Machine-learning estimates, not calculations

a Ti6O(10-10)/NbBO4(110) stack was studied in ML-estimated r²SCAN+rVV10 (remark: this method failed a lab check: work of separation), where its work of separation equals 3.49 J/m².
a Pa(101)/InSe(0001) (P6_3/mmc) stack was studied in ML-estimated r²SCAN+rVV10 (remark: this method failed a lab check: work of separation), where its work of separation equals 2.16 J/m².